Surrogate-model predictions

ML-r2SCAN+rVV10 predicts that ferroelectric orthorhombic HfO2(100) on ferroelectric orthorhombic ZrO2(110) has a work of separation of 2.37 J/m².
ML-r2SCAN+rVV10 gives Ni3Si(111) on VNi3(001) a work of separation of 4.93 J/m².
ML-r2SCAN+rVV10 predicts that YNi2(100) on BiOCl(001) (remark: this method failed a lab check: work of separation) has a work of separation of 0.83 J/m².
ML-r2SCAN+rVV10 gives Ta(100) on Ti2O(01-11) a work of separation of 3.35 J/m².
ML-r2SCAN+rVV10 predicts that P6/mmm TiB2(0001) on Fm-3m Rb2S(111) (remark: this method failed a lab check: work of separation) has a work of separation of 0.54 J/m².
ML-r2SCAN+rVV10 predicts that MgAu(111) on SrF2(110) (remark: this method failed a lab check: work of separation) has a work of separation of 0.96 J/m².
ML-r2SCAN+rVV10 predicts that RbSmSe2(10-11) on SrMg2Bi2(0001) has a work of separation of 0.49 J/m².
ML-r2SCAN+rVV10 gives a film of CoAl(110) on ZnTiO3(0001) (ilmenite structure) (remark: this method failed a lab check: a work of adhesion's change between two substrates) a work of separation of 1.07 J/m².
ML-r2SCAN+rVV10 predicts that Mg(10-11) on NbPd3(112) has a work of separation of 2.89 J/m².
ML-r2SCAN+rVV10 predicts that ZrB12(111) on MgB9N(0001) (remark: this method failed a lab check: work of separation) has a work of separation of 5.61 J/m².
ML-r2SCAN+rVV10 predicts that ZrTe3(001) on Nb2C(100) has a work of separation of 2.2 J/m².
ML-r2SCAN+rVV10 predicts that YPo(100) on Mo3B2(201) has a work of separation of 2.12 J/m².
ML-r2SCAN+rVV10 predicts that TmIn3(111) on In(001) has a work of separation of 1.27 J/m².
ML-r2SCAN+rVV10 gives NbAs(001) on Li(100) a work of separation of 2.56 J/m².
ML-r2SCAN+rVV10 gives P63/mcm Hf5Si3(10-10) on Pnma LaScO3(100) (remark: this method failed a lab check: work of separation) a work of separation of 2.41 J/m².
ML-r2SCAN+rVV10 predicts that NbIr3(111) on AlInN2(010) [wurtzite (10-10)] (remark: this method failed a lab check: work of separation) has a work of separation of 2.8 J/m².
ML-r2SCAN+rVV10 gives Hf(10-10) on Ga(001) a work of separation of 3.15 J/m².
ML-r2SCAN+rVV10 predicts that R-3m Ti8C5(0001) on Pnma BaCO3(001) (remark: this method failed a lab check: work of separation) has a work of separation of 1.2 J/m².
ML-r2SCAN+rVV10 gives ZnO(10-10) on Sr2Ge(001) a work of separation of 1.6 J/m².
ML-r2SCAN+rVV10 gives OsAl2(001) on SiGe(110) a work of separation of 2.26 J/m².
ML-r2SCAN+rVV10 gives P4/mmm Ba2Nb5O9(001) on Fd-3m PrMg2(110) a work of separation of 1.96 J/m².
ML-r2SCAN+rVV10 gives BaAu2O4(100) on Cu2CdGeS4(110) a work of separation of 1.19 J/m².
ML-r2SCAN+rVV10 gives NbAs2(001) on ScB2(10-11) a work of separation of 3.05 J/m².
ML-r2SCAN+rVV10 predicts that Rh(001) on MoN(10−10) (δ-MoN structure) (remark: this method has passed no lab check, and failed one on pairs that react) has a work of separation of 3.79 J/m².